Estimated by a model fitted to DFT

At the estimated r²SCAN+rVV10 level, Cu3Au-type HfIr3(111) on top of body-centered cubic Li(110) shows a work of separation of 2.66 J/m².
According to estimated r²SCAN+rVV10, hexagonal Zr(0001) on top of Cu3Au-type NbIr3(110) has a work of separation of 5.73 J/m².
At the estimated r²SCAN+rVV10 level, tetragonal FePt(001) on top of cubic HfRu(110) shows a work of separation of 4.87 J/m².
According to estimated r²SCAN+rVV10, bct In(001) on top of orthorhombic MgSiN2(100) (remark: this method failed a lab check: work of separation) has a work of separation of 1.13 J/m².
According to estimated r²SCAN+rVV10, P-Ti3AlC(100) on top of B2 ThTe(100) has a work of separation of 3.05 J/m².
According to estimated r²SCAN+rVV10, the interface between Pt(111) and TaN(11−20) (ε-TaN structure) (remark: this method has passed no lab check, and failed one on pairs that react) has a work of separation of 2.22 J/m².
At the estimated r²SCAN+rVV10 level, cubic LaPb3(110) on top of B2 LiTl(110) shows a work of separation of 1.14 J/m².
According to estimated r²SCAN+rVV10, orthorhombic CaZrO3(001) on top of cubic RbBr(110) has a work of separation of 0.54 J/m².
At the estimated r²SCAN+rVV10 level, P63/mmc Lu(0001) on Pmmn RuB2(100) shows a work of separation of 4.26 J/m².
At the estimated r²SCAN+rVV10 level, hexagonal Zr5Si3(10-10) on top of cubic YZn(110) shows a work of separation of 2.75 J/m².
At the estimated r²SCAN+rVV10 level, Fm-3m Au(111) on Fm-3m Co(100) shows a work of separation of 3.28 J/m².
According to estimated r²SCAN+rVV10, cubic SrTl(100) on top of tetragonal TiAl(110) has a work of separation of 2.18 J/m².
At the estimated r²SCAN+rVV10 level, Fe2P-type Pd2Si(11-21) on top of tetragonal CdSnAs2(110) (remark: this method failed a lab check: work of separation) shows a work of separation of 1.41 J/m².
At the estimated r²SCAN+rVV10 level, P63/mmc Ti3Al(0001) on Fm-3m Na2Te(110) (remark: this method failed a lab check: work of separation) shows a work of separation of 1.14 J/m².
According to estimated r²SCAN+rVV10, P-3m1 PtSe2(0001) on P63/mmc ScAl3C3(0001) (remark: this method failed a lab check: work of separation) has a work of separation of 1.36 J/m².
At the estimated r²SCAN+rVV10 level, orthorhombic CaAg(010) on top of full-Heusler Co2FeAl(111) shows a work of separation of 2.35 J/m².
At the estimated r²SCAN+rVV10 level, Pm-3m Sc3InN(110) on P63/mmc Hf(10-10) shows a work of separation of 2.39 J/m².
According to estimated r²SCAN+rVV10, Cu3Au-type NbIr3(110) on top of L12 TmIn3(100) has a work of separation of 3.95 J/m².
According to estimated r²SCAN+rVV10, face-centered cubic Al(111) on top of cubic ScPt3(100) has a work of separation of 4.66 J/m².
At the estimated r²SCAN+rVV10 level, hexagonal Hf2S(0001) on top of tetragonal TiGa3(001) shows a work of separation of 3.63 J/m².
According to estimated r²SCAN+rVV10, Fm-3m Cu(110) on Pm-3m PdCu3(110) has a work of separation of 4.29 J/m².
According to estimated r²SCAN+rVV10, tetragonal NbPd3(101) on top of orthorhombic GeF2(011) (remark: this method failed a lab check: work of separation) has a work of separation of 2.7 J/m².
According to estimated r²SCAN+rVV10, cubic Nb3Pt(100) on top of hexagonal NbN(10-12) has a work of separation of 4.25 J/m².
According to estimated r²SCAN+rVV10, tetragonal Fe2B(001) on top of hexagonal Ti(0001) has a work of separation of 5.58 J/m².
At the estimated r²SCAN+rVV10 level, CrB-type TaB(010) on top of cubic K2PtCl6(100) (remark: this method failed a lab check: work of separation) shows a work of separation of 1.07 J/m².
According to estimated r²SCAN+rVV10, cubic RbI(100) on top of tetragonal ZnP2(001) has a work of separation of 0.47 J/m².
At the estimated r²SCAN+rVV10 level, fcc Cu(110) on top of cubic TbHg(111) shows a work of separation of 2.65 J/m².
According to estimated r²SCAN+rVV10, CsCl-type VTc(110) on top of pyrite CuS2(110) has a work of separation of 3.5 J/m².
At the estimated r²SCAN+rVV10 level, bct In(001) on top of orthorhombic AuSn4(110) shows a work of separation of 0.99 J/m².
At the estimated r²SCAN+rVV10 level, Os(0001) on VC(001) (rock salt structure) (remark: this method has passed no lab check, and failed one on pairs that react) shows a work of separation of 4.04 J/m².
At the estimated r²SCAN+rVV10 level, L12-ordered CuAu3(100) on top of tetragonal CuInSe2(101) (remark: this method failed a lab check: work of separation) shows a work of separation of 1.39 J/m².
At the estimated r²SCAN+rVV10 level, P4/nmm LaOF(101) on Fm-3m HgF2(111) shows a work of separation of 1.76 J/m².